Q: What does ML-r²SCAN+rVV10 give for ScAsC3N6 (space group Imm2)?
A: The formation energy from the elements is -0.21 eV atom⁻¹.

Task: estimate the ML-DFT (r2SCAN) result for amorphous 26.1Sc2O3·50.7SnO2·23.1In2O3 (remark: a learned potential made the glass).
Answer: static relative permittivity 16.7

Q: What does ML-r²SCAN+rVV10 with HSE06 band edges give for Fm-3m Ag(110) on Pnma GeSe(100) (remark: this method failed a lab check)?
A: The n-type Schottky barrier is 0.56 eV.

Task: estimate the ML-DFT (r2SCAN) result for cubic Zn3In2Se6 (space group I-43m) (temperature: 300).
Answer: lattice contribution to the thermal conductivity at room temperature (directional average, single isotope per element, r2SCAN + BTE) 5.3 W/m·K

Q: What does ML-r²SCAN+rVV10 give for monoclinic LaSc3Se6 (space group P2_1/m)?
A: The effective mass of electrons is 0.80 m_e.

Task: estimate the ML-DFT (r2SCAN) result for tetragonal Mn3Pt12Sn (space group P4/mmm).
Answer: shear elastic modulus 81 GPa

Task: estimate the ML-r²SCAN+rVV10 with HSE06 band edges result for NaF(100) (Fm-3m) on RbO(011) (Immm).
Answer: valence-band offset (NaF minus RbO) -5.60 eV

Task: estimate the ML-hybrid DFT (HSE06) result for tetragonal Tl2MgPbS4 (space group I-42m).
Answer: estimated band gap 1.05 eV

Q: What does ML-DFT (r2SCAN) give for rhombohedral AgZn2Al2 (space group R-3m)?
A: The Drude plasma frequency is 8.01 eV.

Task: estimate the ML-r²SCAN+rVV10 result for Al3AsTe3 (space group Cm).
Answer: effective mass of electrons 0.35 m_e

Q: What does ML-DFT (r2SCAN) give for MgRh in contact with H-terminated diamond(001)?
A: The energy per unit interface area is 1.49 J/m^2.

Task: estimate the ML-hybrid DFT (HSE06) result for Ba2Mn2Si2C (space group C2/m).
Answer: estimated band gap 0.00 eV

Q: What does ML-r²SCAN+rVV10 on a learned potential's paths give for migration of the calcium interstitial in hexagonal Ca4OI6 (space group P6_3mc) (ion charge: 2, path: the easiest)?
A: The migration barrier Em is 1.10 eV.

Q: What does ML-hybrid DFT (HSE06) give for amorphous Si72Ta19Al9 oxide (remark: a learned potential made the glass)?
A: The estimated bandgap with tail states is 5.12 eV.

Task: estimate the ML-DFT (r2SCAN) result for V in the W matrix (T = 550 K).
Answer: grain-boundary segregation free energy ΔG_seg -0.19 eV

Q: What does ML-r²SCAN+rVV10 give for orthorhombic Cs2Ni2O3 (space group Pnma)?
A: The lattice contribution to the thermal conductivity at room temperature (directional average, single isotope per element, r2SCAN + BTE) is 1.53 W/m·K.

Q: What does ML-DFT (r2SCAN) give for NiAgAl2 (space group P4/mmm)?
A: The Drude plasma frequency is 7.03 eV.

Q: What does ML-DFT (r2SCAN) give for monoclinic Ca2Ir2Ga3 (space group C2/m)?
A: The estimated band gap is 0.00 eV.

Q: What does ML-DFT (r2SCAN) give for an orthorhombic Ca2Pd2Bi(100) slab (space group Fdd2)?
A: The specific surface energy is 0.70 J/m^2.

Q: What does ML-HSE06+SOC give for Al0.5In0.5Sb/Al0.3125In0.6875Sb, (110) orientation, at the in-plane lattice constant of GaSb (remark: this method failed a lab check)?
A: The valence-band offset (In0.5Al0.5Sb minus In0.6875Al0.3125Sb) is -0.15 eV.

Q: What does ML-r²SCAN with HSE06 band edges give for Nb3Sb in contact with ZnO(000-1) (remark: this method failed a lab check)?
A: The n-type Schottky barrier is 0.14 eV.

Q: What does ML-DFT (r2SCAN) give for an orthorhombic GdHf2NiPt5Pb(100) slab (space group Pbam)?
A: The specific surface energy is 1.16 J/m^2.

Task: estimate the ML-hybrid DFT (HSE06) result for orthorhombic YGeO(BO3) (space group Cmmm).
Answer: estimated band gap 3.85 eV

Q: What does ML-r²SCAN with HSE06 band edges give for Ru2P in contact with GaN(000-1) (remark: this method failed a lab check)?
A: The n-type Schottky barrier is 1.10 eV.

Task: estimate the ML-DFT (r2SCAN) result for a tetragonal GeSiS4(001) slab (space group I-4) (from the bulk band edges).
Answer: VBM depth below vacuum 6.91 eV

Q: What does ML-r²SCAN+rVV10 give for amorphous 92WO3·8TiO2 (remark: a learned potential made the glass)?
A: The E_form is -2.27 eV atom⁻¹.

Q: What does ML-DFT (r2SCAN) give for rhombohedral GdHfN2 (space group R-3m)?
A: The bulk modulus B0 is 218 GPa.

Task: estimate the ML-r²SCAN+U result for a rhombohedral CdHfF6(01-12) slab (space group R-3) (from the bulk band edges).
Answer: VBM depth below vacuum 10.54 eV

Q: What does ML-DFT (r2SCAN) give for tetragonal La9Mg4Zn4Fe2 (space group I4/mmm)?
A: The Drude plasma frequency is 2.33 eV.

Task: estimate the ML model of a dielectric-dependent hybrid+SOC result for LaGa0.5Sc0.5O3/SrZr0.75Hf0.25O3 on K0.5Na0.5TaO3(001) (remark: this method failed a lab check).
Answer: valence-band offset (LaGa0.5Sc0.5O3 minus SrZr0.75Hf0.25O3) 0.49 eV

Q: What does ML-r²SCAN+rVV10 give for Ag3Sn(001) (Pmmn) grown on Ir(110) (Fm-3m) (remark: this method failed a lab check)?
A: The work of separation is 3.36 J/m^2.

Q: What does ML-r²SCAN+rVV10 give for the (112) surface of ScBr (space group P4/nmm)?
A: The specific surface energy is 0.34 J/m^2.